Estimated by a model fitted to DFT

Within ML-predicted r2SCAN+rVV10, Pm3̄m TmTl(110) grown on P4₂/mnm IrO₂(100) is found to have a work of separation W_sep of 4.38 J/m^2.
Pnma LaYO₃(100) grown on I4/mcm RbN₃(112) was studied in ML-predicted r2SCAN+rVV10, where its work of separation W_sep equals 0.86 J/m^2.
Pnma Co2Si(100) on P21/c TaON(100) was studied in ML-predicted r2SCAN+rVV10 (remark: this method failed a lab check: work of separation), where its work of separation W_sep equals 1.8 J/m^2.
Within ML-predicted r2SCAN+rVV10, Fm3̄m RbCl(100) grown on P4₂/mnm MnF₂(100) is found to have a work of separation W_sep of 0.32 J/m^2.
Within ML-predicted r2SCAN+rVV10, Fd3̄m YRh₂(110) grown on Fm3̄m VH₂(111) is found to have a work of separation W_sep of 2.82 J/m^2.
Fm-3m Li2O(111) on Cmcm AgCuS(100) was studied in ML-predicted r2SCAN+rVV10, where its work of separation W_sep equals 0.32 J/m^2.
CuAu(101) on Y2Si2O7(110) (thortveitite structure) was studied in ML-predicted r2SCAN+rVV10 (remark: this method failed a lab check: a work of adhesion's change between two substrates), where its work of separation W_sep equals 0.89 J/m^2.
P6₃/mmc Os(0001) grown on I4/mmm SrGa₄(101) was studied in ML-predicted r2SCAN+rVV10, where its work of separation W_sep equals 3.43 J/m^2.
Within ML-predicted r2SCAN+rVV10, Pmmn RuB2(100) on Fm-3m ThN(111) is found to have a work of separation W_sep of 3.8 J/m^2.
Within ML-predicted r2SCAN+rVV10, Fd3̄m LaPt₂(110) grown on F4̄3m VFeSb(110) (remark: this method failed a lab check: work of separation) is found to have a work of separation W_sep of 2.81 J/m^2.
Pa3̄ PdSb₂(100) grown on Im3̄m V(100) was studied in ML-predicted r2SCAN+rVV10, where its work of separation W_sep equals 2.93 J/m^2.
Im3̄m Fe(111) grown on Fm3̄m Ag(110) was studied in ML-predicted r2SCAN+rVV10, where its work of separation W_sep equals 2.47 J/m^2.